Estimates from a network trained on simulations for materials that may not exist (not simulated directly).

ML-r2SCAN shifted to the HSE06 gap run on monoclinic K3La5MgO10 (space group #14) finished: efficiency of an ideal solar cell 0.5 μm thick by direct absorption = 0.0 %
ML-r2SCAN shifted to the HSE06 gap run on AgBaUO4 (space group I4mm) finished: efficiency of an ideal solar cell 0.5 μm thick by direct absorption = 0.3 %
ML-r2SCAN shifted to the HSE06 gap run on orthorhombic AgF4NaNi (space group #74) finished: efficiency of an ideal solar cell 0.5 μm thick by direct absorption = 0.0 %
ML-r2SCAN shifted to the HSE06 gap run on monoclinic Cr4K2O13 (space group #14) finished: efficiency of an ideal solar cell 0.5 μm thick by direct absorption = 1.0 %